Estimates from a network trained on simulations for materials that may not exist (not calculations)

a Nb5Ge3(101) contact on CdZnTe2(100) [zincblende (110)] was studied in ML-r2SCAN+rVV10 with HSE06 band edges (remark: this method failed a lab check), where its n-SBH equals 0.50 eV.
a CuAl(001) contact on CsCl(110) was studied in ML-r2SCAN+rVV10 with HSE06 band edges (remark: this method failed a lab check), where its n-SBH equals 2.49 eV.